the MgCu2-type ZrW<sub>2</sub> (111)/cubic HfO<sub>2</sub> (111) interface was studied in ML-r2SCAN+rVV10, where its d<sub>min</sub> (film–substrate) equals 2.09 Å.